Estimated by a model fitted to DFT

body-centered cubic Ta(110) on hexagonal LaGa2(0001); estimated r²SCAN+rVV10; ideal work of separation 3.61 J m-2
Cu3Au(111) on PbF2(110) (fluorite structure); estimated r²SCAN+rVV10 (remark: this method failed a lab check: a work of adhesion's change between two substrates); ideal work of separation 0.51 J m-2
CuPd(110) on CaF2(111) (fluorite structure); estimated r²SCAN+rVV10 (remark: this method failed a lab check: a work of adhesion's change between two substrates); ideal work of separation 0.53 J m-2
Pnma Ni2Si(101) on P63/mmc Li3P(10-10); estimated r²SCAN+rVV10 (remark: this method failed a lab check: work of separation); ideal work of separation 1.6 J m-2
face-centered cubic Pd(111) on Cu3Au-type HfIr3(110); estimated r²SCAN+rVV10; ideal work of separation 4.38 J m-2
monoclinic TaSb2(001) on cubic HfO2(111); estimated r²SCAN+rVV10 (remark: this method failed a lab check: work of separation); ideal work of separation 1.59 J m-2
Pb(111) on a Nb2C(0001) substrate; estimated r²SCAN+rVV10 (remark: this method has passed no lab check, and failed one on pairs that react); ideal work of separation 2.65 J m-2
P-31m Ta2N(10-10) on P6/mmm HfB2(0001); estimated r²SCAN+rVV10; ideal work of separation 4.7 J m-2
tetragonal Pt2Si(112) on cubic FeCo(110); estimated r²SCAN+rVV10; ideal work of separation 4.11 J m-2
cubic ScPt3(110) on orthorhombic Ag2GeO3(001); estimated r²SCAN+rVV10 (remark: this method failed a lab check: work of separation); ideal work of separation 2.65 J m-2
Pm-3m ScPt(110) on Ibam Ba2ZnAs2(010); estimated r²SCAN+rVV10 (remark: this method failed a lab check: work of separation); ideal work of separation 0.94 J m-2
Fd-3m YPt2(111) on P4/mmm FePt(100); estimated r²SCAN+rVV10; ideal work of separation 3.63 J m-2
Im-3m V(100) on Fd-3m ZnGa2O4(100); estimated r²SCAN+rVV10 (remark: this method failed a lab check: work of separation); ideal work of separation 3.75 J m-2
hexagonal Ti2AlC(0001) on orthorhombic perovskite GdGaO3(100); estimated r²SCAN+rVV10 (remark: this method failed a lab check: work of separation); ideal work of separation 3.38 J m-2
La(111) on a PdCoO2(01−12) substrate; estimated r²SCAN+rVV10 (remark: this method has passed no lab check, and failed one on pairs that react); ideal work of separation 3.29 J m-2
delafossite PtCoO2(01-12) on tetragonal MnIr(112); estimated r²SCAN+rVV10; ideal work of separation 2.79 J m-2
Ta(110) on SrMoO3(110) (cubic perovskite structure); estimated r²SCAN+rVV10 (remark: this method has passed no lab check, and failed one on pairs that react); ideal work of separation 3.02 J m-2
hexagonal TaB2(0001) on orthorhombic Cu3Ge(001); estimated r²SCAN+rVV10; ideal work of separation 3.98 J m-2
Cmcm TiSi2(021) on Pnnm Zr2Se(100); estimated r²SCAN+rVV10; ideal work of separation 2.39 J m-2
Pd(001) on a Mg-terminated MgB2(0001) substrate; estimated r²SCAN+rVV10 (remark: this method has passed no lab check, and failed one on pairs that react); ideal work of separation 4.27 J m-2
hexagonal Hf(10-11) on orthorhombic K2SO4(100); estimated r²SCAN+rVV10 (remark: this method failed a lab check: work of separation); ideal work of separation 0.82 J m-2
Pm-3m ZrRh3(100) on Fddd TiSi2(111); estimated r²SCAN+rVV10; ideal work of separation 5.02 J m-2
P6/mmm ThNi2(10-11) on Pmmn Ag3Sn(001); estimated r²SCAN+rVV10; ideal work of separation 2.12 J m-2
Al3Sc(111) on an YF3(001) substrate; estimated r²SCAN+rVV10 (remark: this method failed a lab check: a work of adhesion's change between two substrates); ideal work of separation 0.8 J m-2